Estimates, from a fitted model

# ML-estimated formation enthalpy per atom [eV/atom]; ML-estimated mean atomic volume [Å³]
ZnThN2 is -1.2 15.49
RaLaSF3 is -3.8 20.1
PaF4 is -4.0 14.21
U1.4Si1.6S6 is -1.3 22.9
U2TiH4O10 is -2.5 12.40
Ca3Er3UBr3O9 is -3.4 17.09
NpC2 is -0.18 14.20
UGeSe4 is -0.9 26.1